Machine-learning estimates, not calculations

| Crystal | Space group | Case | Method | Result |
|---|---|---|---|---|
| SiGe, ordered as zinc blende (the real alloy is random) | - | 1NN complex of the Cu_i defect with one P atom in place of a host Si atom | ML-HSE06 | binding energy (positive if they attract) (between neutral defects) 0.76 eV |
| InGaZnO4 | P2/m | nearest-neighbor pair of a vacant gallium site and germanium at a zinc site, an ordered alloy | ML-estimated HSE06 | binding energy (positive if they attract) (Ge_Zn(+2) + v_Ga(-2) → Ge_Zn–v_Ga(0)) 1.79 eV |
| bixbyite In2O3 | Ia-3 | Sn on the In site paired with a Cu_i interstitial | ML-predicted HSE06 | pair binding energy (Sn_In(+1) + Cu_i(+2) → Sn_In–Cu_i(+3)) -0.75 eV |
| monoclinic HfO2 | - | extra Li atom between lattice sites immediately neighbouring one O atom in an interstitial position | surrogate HSE06 | energy gain upon Li_i(+1) + O_i(0) → Li_i–O_i(+1) 0.25 eV |